# Values estimated by a neural network for known or invented materials (not first-principles results)

With ML-DFT-r2SCAN, we obtain for Zn3P2 [Ia-3] a mh* of 0.46 mₑ. Calculations on DyBiO3 [Cm, no. 8] with ML-DFT-r2SCAN yield a mh* of 3.16 mₑ.